{"compound": "gold", "space_group": "Fm-3m, cubic", "system": "dilute solid solution of indium", "method": "ML-DFT (r2SCAN)", "impurity solution energy relative to its pure element [eV]": -0.6}